Estimated by a model fitted to DFT

[ML-estimated r²SCAN] diamond-cubic Si (Fd-3m, #227), interstitial C (C_i) diffusion, q=-1: migration barrier = 0.55 eV
[ML-predicted r²SCAN] hexagonal La2O3 (P-3m1, #164), interstitial Bi (Bi_i) diffusion, q=+1: migration barrier = 0.79 eV
[ML-estimated HSE06] GeO2 (P42/mnm), Al migration by the interstitial mechanism, rutile, charge +1: migration barrier = 1.3 eV
[ML-estimated r²SCAN] wurtzite AlN (P6_3mc, #186), migration of the As_N–V_N pair, q=+3: migration barrier = 3.21 eV
[ML-estimated HSE06] wurtzite ZnO (P6_3mc, #186), migration of the Mn_Zn–V_Zn pair, q=+1: migration barrier = 1.5 eV
[ML-HSE06] zinc-blende GaSb (F-43m, #216), migration of the Ca_Ga–V_Ga pair, q=-4: migration barrier = 2.22 eV
[ML-predicted r²SCAN] 3C-SiC (F-43m, #216), migration of the Mo_Si–V_Si pair, q=+1: migration barrier = 5.52 eV
[ML-r²SCAN] garnet Y3Al5O12 (Ia-3d, #230), interstitial Pd (Pd_i) diffusion, q=+3: migration barrier = 1.05 eV
[ML-r²SCAN] ordered zinc-blende Si0.5Ge0.5 (F-43m, #216), interstitial B (B_i) diffusion, q=0: migration barrier = 0.75 eV
[ML-predicted HSE06] polar orthorhombic HfO2 (Pca2_1, #29), interstitial Fe (Fe_i) diffusion, q=+1: migration barrier = 2.27 eV
[ML-r²SCAN] cuprite Cu2O (Pn-3m, #224), interstitial Sb (Sb_i) diffusion, q=+5: migration barrier = 1.48 eV
[ML-estimated r²SCAN] wurtzite BeO (P6_3mc, #186), interstitial W (W_i) diffusion, q=+4: migration barrier = 2.77 eV
[ML-predicted HSE06] fluorite-type CaF2 (Fm-3m, #225), interstitial Ba (Ba_i) diffusion, q=+2: migration barrier = 2.39 eV
[surrogate r²SCAN] orthorhombic YF3 (Pnma, #62), migration of the S_F–V_F pair, q=-2: migration barrier = 2.72 eV
[ML-predicted HSE06] diamond-cubic C (Fd-3m, #227), interstitial O (O_i) diffusion, q=+2: migration barrier = 4.46 eV
[estimated r²SCAN] monoclinic ZrO2 (P2_1/c, #14), interstitial Se (Se_i) diffusion, q=+6: migration barrier = 2.63 eV
[surrogate r²SCAN] Al (Fm-3m), Bi migration by the vacancy mechanism, fcc, on Al's site, paired with a vacancy of Al: migration barrier = 0.97 eV
[ML-estimated r²SCAN] diamond-cubic Ge (Fd-3m, #227), interstitial C (C_i) diffusion, q=-2: migration barrier = 0.64 eV
[estimated HSE06] zinc-blende ZnTe (F-43m, #216), migration of the Nb_Zn–V_Zn pair, q=+1: migration barrier = 1.62 eV
[estimated HSE06] zinc-blende GaAs (F-43m, #216), migration of the Si_As–V_As pair, q=+2: migration barrier = 2.26 eV
[surrogate r²SCAN] rock-salt TiC (Fm-3m, #225), migration of the Cu_C–V_C pair: migration barrier = 4.56 eV
[estimated HSE06] bulk 2H-MoS2 (P6_3/mmc, #194), interstitial Re (Re_i) diffusion, q=+1: migration barrier = 1.42 eV
[ML-HSE06] rock-salt MgO (Fm-3m, #225), migration of the Mn_Mg–V_Mg pair, q=-2: migration barrier = 2.03 eV
[ML-predicted r²SCAN] zinc-blende ZnS (F-43m, #216), interstitial W (W_i) diffusion, q=+6: migration barrier = 2.23 eV
[surrogate r²SCAN] zinc-blende ZnSe (F-43m, #216), interstitial Cr (Cr_i) diffusion, q=+1: migration barrier = 0.55 eV
[ML-estimated HSE06] corundum Al2O3 (R-3c, #167), interstitial Sr (Sr_i) diffusion, q=+2: migration barrier = 2.77 eV
[ML-predicted HSE06] TiO2 (I41/amd), Ta migration by the interstitial mechanism, anatase, charge +5: migration barrier = 2.24 eV
[ML-r²SCAN] fcc Ir (Fm-3m, #225), interstitial He (He_i) diffusion: migration barrier = 0.37 eV
[ML-r²SCAN] zinc-blende CdTe (F-43m, #216), interstitial P (P_i) diffusion, q=+1: migration barrier = 0.58 eV
[ML-r²SCAN] bixbyite In2O3 (Ia-3, #206), interstitial Sb (Sb_i) diffusion, q=+1: migration barrier = 1.11 eV
[ML-estimated HSE06] WS2 (P63/mmc), As migration by the interstitial mechanism, bulk 2H, charge +3: migration barrier = 1.23 eV
[estimated HSE06] zinc-blende GaP (F-43m, #216), interstitial Si (Si_i) diffusion, q=+2: migration barrier = 1.23 eV